Estimated by a model fitted to DFT

## Fd-3m Ge(100) on P-3m1 CaMg2Sb2(0001)
surrogate r²SCAN+rVV10 results
interfacial work of separation: 1 J m-2

## C2/m CoGe(001) on P-62m TaN(11-20)
surrogate r²SCAN+rVV10 results
interfacial work of separation: 2.5 J m-2

## MgB₂ (10-11)/Ni₃N (10-11)
surrogate r²SCAN+rVV10 results
interfacial work of separation: 4.2 J m-2

## Ag₃AsS₄ (010)/RbNdSe₂ (0001)
surrogate r²SCAN+rVV10 results
interfacial work of separation: 0.3 J m-2